{"formula": "BaCu2BTe4", "sg": "I-42m, no. 121", "xc": "ML-r²SCAN", "largest principal value of ω_p [eV]": 2.48}
{"formula": "Pr5P4Se", "sg": "Immm, no. 71", "xc": "ML-r²SCAN", "largest principal value of ω_p [eV]": 3.39}
{"formula": "SrAg10Ga2", "sg": "Fmmm", "xc": "ML-r²SCAN", "largest principal value of ω_p [eV]": 5.52}
{"formula": "Ba2Mn3AuSn4", "sg": "P-4m2, no. 115", "xc": "ML-r²SCAN", "largest principal value of ω_p [eV]": 3.32}
{"formula": "Y4Sc2Ni6As2N", "sg": "P3m1, no. 156", "xc": "ML-r²SCAN", "largest principal value of ω_p [eV]": 2.62}
{"formula": "Zr2TiIr2Cd3", "sg": "Amm2, no. 38", "xc": "ML-r²SCAN", "largest principal value of ω_p [eV]": 3.56}
{"formula": "Co2MnS4", "sg": "P4122, no. 91", "xc": "ML-r²SCAN", "largest principal value of ω_p [eV]": 1.69}
{"formula": "Mn4Pd2Cu3", "sg": "P-3m1, no. 164", "xc": "ML-r²SCAN", "largest principal value of ω_p [eV]": 4.67}
{"formula": "YbCd2", "sg": "I4/mmm, no. 139", "xc": "ML-r²SCAN", "largest principal value of ω_p [eV]": 4.77}
{"formula": "SrMoSn3", "sg": "I4mm, no. 107", "xc": "ML-r²SCAN", "largest principal value of ω_p [eV]": 3.10}
{"formula": "LaY14Ni", "sg": "P4/mmm", "xc": "ML-r²SCAN", "largest principal value of ω_p [eV]": 1.87}
{"formula": "Sn5Sr3", "sg": "I-4m2, no. 119", "xc": "ML-r²SCAN", "largest principal value of ω_p [eV]": 2.36}
{"formula": "Y2MnPt7P3", "sg": "I-4m2", "xc": "ML-r²SCAN", "largest principal value of ω_p [eV]": 3.28}
{"formula": "HfVGa6Ge4", "sg": "C2/m, no. 12", "xc": "ML-r²SCAN", "largest principal value of ω_p [eV]": 3.90}
{"formula": "Ni3Ta", "sg": "P2/m, no. 10", "xc": "ML-r²SCAN", "largest principal value of ω_p [eV]": 4.00}
{"formula": "InCo2GaC", "sg": "Cmcm, no. 63", "xc": "ML-r²SCAN", "largest principal value of ω_p [eV]": 3.48}
{"formula": "NiPt4Zn5", "sg": "P4/mmm", "xc": "ML-r²SCAN", "largest principal value of ω_p [eV]": 7.49}
{"formula": "BaPrPt2Sb2", "sg": "P1, no. 1", "xc": "ML-r2SCAN+rVV10", "largest principal value of ω_p [eV]": 3.03}
{"formula": "Hf3Mn6Co9Si2Ni3", "sg": "Cmcm, no. 63", "xc": "ML-r²SCAN", "largest principal value of ω_p [eV]": 2.75}
{"formula": "CaCo2As2", "sg": "I4/mmm, no. 139", "xc": "ML-r²SCAN", "largest principal value of ω_p [eV]": 4.44}
{"formula": "Li6U2TiC6", "sg": "P-31m, no. 162", "xc": "ML-r²SCAN", "largest principal value of ω_p [eV]": 2.28}
{"formula": "AuHg2Ga", "sg": "P21/m", "xc": "ML-r²SCAN", "largest principal value of ω_p [eV]": 7.47}
{"formula": "TiSn2Fe", "sg": "Cmcm, no. 63", "xc": "ML-r²SCAN", "largest principal value of ω_p [eV]": 2.87}
{"formula": "CuCo2S4 (copper cobalt sulfide)", "sg": "C2/m, no. 12", "xc": "ML-r²SCAN", "largest principal value of ω_p [eV]": 3.02}